Formula & Theory & Remark & Hole barrier from the first layer into the second [eV] \\
\hline
BaZrO$_{3}$/Ba$_{0.5}$Sr$_{0.5}$Zr$_{0.75}$Hf$_{0.25}$O$_{3}$ heterostructure on KTa$_{0.5}$Nb$_{0.5}$O$_{3}$(001) & an ML model of a dielectric-dependent hybrid + spin-orbit coupling & this method failed a lab check & 0.10 \\
β-(Al$_{0.375}$Ga$_{0.625}$)$_{2}$O$_{3}$/β-(In$_{0.125}$Ga$_{0.875}$)$_{2}$O$_{3}$ heterostructure on β-Al$_{0.5}$Ga$_{1.5}$O$_{3}$(001) & an ML model of a dielectric-dependent hybrid + spin-orbit coupling & this method failed a lab check & -0.10 \\
SrHfO$_{3}$/LaScO$_{3}$ heterostructure on PrScO$_{3}$(001) & an ML model of a dielectric-dependent hybrid + spin-orbit coupling & this method failed a lab check & -0.54 \\
Ca0.5Pb0.5SnO3/NaSbO3 on BaHf0.75Ti0.25O3(001) & an ML model of a dielectric-dependent hybrid + spin-orbit coupling & this method failed a lab check & 0.94 \\
β-(Al$_{0.25}$Ga$_{0.75}$)$_{2}$O$_{3}$/β-Al$_{0.25}$In$_{0.25}$Ga$_{1.5}$O$_{3}$ heterostructure on β-Al$_{0.5}$Ga$_{1.5}$O$_{3}$(010) & an ML model of a dielectric-dependent hybrid + spin-orbit coupling & this method failed a lab check & 0.03 \\
Ba0.5Pb0.5Zr0.25Hf0.75O3/NaSbO3 on PrScO3(001) & an ML model of a dielectric-dependent hybrid + spin-orbit coupling & this method failed a lab check & 1.04 \\
KTa$_{0.5}$Nb$_{0.5}$O$_{3}$/Ba$_{0.5}$Sr$_{0.5}$Sn$_{0.25}$Ti$_{0.75}$O$_{3}$ heterostructure on KTaO$_{3}$(001) & an ML model of a dielectric-dependent hybrid + spin-orbit coupling & this method failed a lab check & -0.07 \\
La$_{0.5}$Y$_{0.5}$ScO$_{3}$/BaSn$_{0.25}$Ti$_{0.75}$O$_{3}$ heterostructure on PbHfO$_{3}$(001) & an ML model of a dielectric-dependent hybrid + spin-orbit coupling & this method failed a lab check & -0.13 \\
β-(Al$_{0.375}$Ga$_{0.625}$)$_{2}$O$_{3}$/β-Al$_{0.25}$In$_{0.25}$Ga$_{1.5}$O$_{3}$ heterostructure on β-Al$_{0.5}$In$_{0.5}$GaO$_{3}$(001) & an ML model of a dielectric-dependent hybrid + spin-orbit coupling & this method failed a lab check & -0.02 \\
PbHfO$_{3}$/K$_{0.5}$Ag$_{0.5}$NbO$_{3}$ heterostructure on KNbO$_{3}$(001) & an ML model of a dielectric-dependent hybrid + spin-orbit coupling & this method failed a lab check & 0.42 \\
β-Ga$_{2}$O$_{3}$/β-(Al$_{0.75}$Ga$_{0.25}$)$_{2}$O$_{3}$ heterostructure on β-Ga$_{2}$O$_{3}$(001) & an ML model of a dielectric-dependent hybrid + spin-orbit coupling & this method failed a lab check & 0.28 \\
PbHfO$_{3}$/KTaO$_{3}$ heterostructure on BaTiO$_{3}$(001) & an ML model of a dielectric-dependent hybrid + spin-orbit coupling & this method failed a lab check & 0.90 \\
β-Al$_{0.75}$In$_{0.25}$GaO$_{3}$/β-Al$_{1.25}$In$_{0.25}$Ga$_{0.5}$O$_{3}$ heterostructure on β-AlIn$_{0.5}$Ga$_{0.5}$O$_{3}$(010) & an ML model of a dielectric-dependent hybrid + spin-orbit coupling & this method failed a lab check & 0.17 \\
PbZrO$_{3}$/Ba$_{0.5}$Pb$_{0.5}$TiO$_{3}$ heterostructure on Ba$_{0.5}$Pb$_{0.5}$TiO$_{3}$(001) & an ML model of a dielectric-dependent hybrid + spin-orbit coupling & this method failed a lab check & 0.03 \\
BiAlO$_{3}$/Sr$_{0.5}$Ca$_{0.5}$Sn$_{0.25}$Ti$_{0.75}$O$_{3}$ heterostructure on LaAlO$_{3}$(001) & an ML model of a dielectric-dependent hybrid + spin-orbit coupling & this method failed a lab check & 1.05 \\
Ba$_{0.5}$Pb$_{0.5}$TiO$_{3}$/BiScO$_{3}$ heterostructure on Ba$_{0.5}$Sr$_{0.5}$TiO$_{3}$(001) & an ML model of a dielectric-dependent hybrid + spin-orbit coupling & this method failed a lab check & -0.06 \\
junction between BiAl0.5Sc0.5O3 and CaSnO3, pseudomorphic on GdScO3(001) & an ML model of a dielectric-dependent hybrid + spin-orbit coupling & this method failed a lab check & 1.46 \\
β-AlIn0.25Ga0.75O3/β-In0.5Ga1.5O3 on β-Al0.75In0.25GaO3(010) & an ML model of a dielectric-dependent hybrid + spin-orbit coupling & this method failed a lab check & -0.13 \\
Ba$_{0.5}$Ca$_{0.5}$TiO$_{3}$/SrHf$_{0.25}$Ge$_{0.75}$O$_{3}$ heterostructure on LSAT(001) & an ML model of a dielectric-dependent hybrid + spin-orbit coupling & this method failed a lab check & 0.39 \\
PbTiO$_{3}$/KNb$_{0.5}$Sb$_{0.5}$O$_{3}$ heterostructure on LaGaO$_{3}$(001) & an ML model of a dielectric-dependent hybrid + spin-orbit coupling & this method failed a lab check & 1.65 \\
KTaO$_{3}$/BaSnO$_{3}$ heterostructure on PrScO$_{3}$(001) & an ML model of a dielectric-dependent hybrid + spin-orbit coupling & this method failed a lab check & 0.41 \\
Ca$_{0.5}$Pb$_{0.5}$Zr$_{0.75}$Sn$_{0.25}$O$_{3}$/KTa$_{0.5}$Nb$_{0.5}$O$_{3}$ heterostructure on SrTiO$_{3}$(001) & an ML model of a dielectric-dependent hybrid + spin-orbit coupling & this method failed a lab check & 1.18 \\
La$_{0.5}$Y$_{0.5}$ScO$_{3}$/Y$_{0.5}$Bi$_{0.5}$ScO$_{3}$ heterostructure on Ba$_{0.5}$Sr$_{0.5}$HfO$_{3}$(001) & an ML model of a dielectric-dependent hybrid + spin-orbit coupling & this method failed a lab check & -0.71 \\
β-In0.5Ga1.5O3/β-Ga2O3 on β-Al0.25In0.25Ga1.5O3(010) & an ML model of a dielectric-dependent hybrid + spin-orbit coupling & this method failed a lab check & 0.02 \\